WSSe monolayer (Se side down) in contact with Cu(111) / ML-r2SCAN+rVV10 with HSE06 band edges (remark: this method failed a lab check) / n-type SBH: 0.80 eV
rhombohedral AgCs₃Te₂ (space group R3̄c, rhombohedral), neutral vacant silver site, in the silver-rich limit / ML-r2SCAN+rVV10 / ΔE_f: 1.02 eV
Mg2HgH6 (space group P-31m), (0001) surface / ML-DFT (r2SCAN) / IP: 6.10 eV
junction between GaSb and In₀.₄₃₇₅Al₀.₅₆₂₅As₀.₅Sb₀.₅ (substrate: InP(001)) / ML-HSE06+SOC (remark: this method failed a lab check) / conduction band step from GaSb to In₀.₄₃₇₅Al₀.₅₆₂₅As₀.₅Sb₀.₅: -0.05 eV
monoclinic HgMg₂Se₃ (space group Cc, monoclinic), (010) face / an ML model of the study of adsorption in HSE06+D4 (starting from r2SCAN's structures) / ΔE_ads(CO) at the HSE06-D4 level: -0.53 eV
tetragonal La₅SbS₄ (space group I4/mmm, tetragonal), (100) face / ML-DFT (r2SCAN) / CH₃ adsorption energy (r2SCAN): 0.57 eV
amorphous GeSiAsTeSe (atomic ratio Ge:Si:As:Te:Se = 24:10:20:37:9) / ML-hybrid DFT (HSE06) (remark: a learned potential made the glass) / predicted E_g (without band tails): 1.50 eV
amorphous W24Si14Se46Te16 / ML-r2SCAN with HSE06's shift (remark: a learned potential made the glass; this method failed a lab check) / predicted Tauc band gap: 1.63 eV